Surrogate-model predictions for real and hypothetical materials.

When Sc$_{4}$W$_{3}$Pt (R-3m, No. 166) is calculated with ML-r2SCAN, the λ at the reflectance dip is 444 nm.
When Sr$_{2}$In$_{2}$Au$_{4}$Al (P-1, No. 2) is calculated with ML-r2SCAN, the λ at the reflectance dip is 510 nm.
When NbScZn (P63/mmc) is calculated with ML-r2SCAN, the λ at the reflectance dip is 491 nm.
We ran ML-r2SCAN on GeGa5 (P-3m1) and found that its λ at the reflectance dip is 622 nm.